# Estimates from a network trained on simulations for materials that may not exist

Within ML-r²SCAN, Pt2WMn (Cmmm, No. 65) is found to have a formation energy of -0.41 eV/atom.
Within ML-HSE, Ta4Ni3O12F2 (R-3m, No. 166) is found to have a predicted bandgap energy of 4.39 eV.
Sc(B2H5)2(SO4)2 (P-1) was studied in ML-r²SCAN+rVV10, where its formation energy equals -1.48 eV/atom.
Within ML-r²SCAN with hybrid band edges, the interface between a-Ga0.6Sr0.4O1.3 and GaN (remark: a learned potential made the glass; this method failed a lab check) is found to have an electron barrier height of 1.01 eV.
Within ML-evGW0, BaSc2Se4O12 (P-1, No. 2) is found to have a predicted bandgap energy of 7.15 eV.
amorphous Si67Zr24B9 oxynitride with 42% N was studied in ML-r²SCAN+rVV10 (remark: a learned potential made the glass), where its mass density equals 3.34 g/cm³.
Within ML-r²SCAN, amorphous SiO2/HfO2 with an oxide layer of Ra (remark: a learned potential made the glass; this method failed a lab check; the HfO2 is largely crystalline) is found to have a threshold voltage shift of -1.120 V.
Within ML-r²SCAN, ZrNiTi metallic glass (atomic ratio Zr:Ni:Ti = 73:22:5) (remark: a learned potential made the glass; the modulus is about 15% above a fully relaxed glass's) is found to have an elastic modulus (E) of 69 GPa.
Be4AsPI2 (I-42m, No. 121) was studied in ML-r²SCAN+rVV10, where its formation energy equals -0.37 eV/atom.
Within ML-r²SCAN+rVV10, dilute-limit Zn incorporation in C (P63/mmc, No. 194) is found to have a solution energy referenced to the solute's elemental chemical potential of 6.96 eV.
a Co8Hf3Al(02-21) slab (R3m, No. 160) was studied in ML-r²SCAN, where its surface formation energy equals 2.51 J/m².
MgGeIrO6 (P-31c, No. 163) was studied in ML-r²SCAN (remark: without LO-TO splitting), where its maximum zone-center phonon frequency (no LO-TO splitting) equals 738 cm^-1.
the NbAu2/Si (111) metal-semiconductor junction, with segregated Pd was studied in ML-r²SCAN with HSE06 band edges (remark: this method failed a lab check), where its ΦBn equals 0.62 eV.
BaAgAsS3 (P21/c) was studied in ML-HSE, where its predicted bandgap energy equals 2.70 eV.
the In0.375Ga0.625As–In0.25Al0.5625Ga0.1875As heterointerface grown on In0.232Ga0.768As(001) was studied in ML-HSE06 + SOC (remark: this method failed a lab check), where its conduction-band edge of In0.25Al0.5625Ga0.1875As above that of In0.375Ga0.625As equals 0.64 eV.
Within ML-r²SCAN+rVV10, averaged at 300 K, ordered Cs0.5K0.5OH (P21, No. 4) is found to have a direction-averaged hole mass of 7.3 m0.